orthorhombic K3Eu2(AlO3)3 (space group Amm2)
functional: ML-r2SCAN meta-GGA
conduction-band effective mass: 20.1 m0

monoclinic strontium lutetium cobalt oxide SrLuCo4O7 (space group Cc)
functional: ML-r2SCAN+U
conduction-band effective mass: 18.7 m0

Ge2Zn3SeS4 (space group P2)
functional: ML-r2SCAN meta-GGA
conduction-band effective mass: 0.47 m0

rhombohedral K3RbNa3PbBr8Cl (space group R-3m)
functional: ML-r2SCAN+rVV10
conduction-band effective mass: 0.82 m0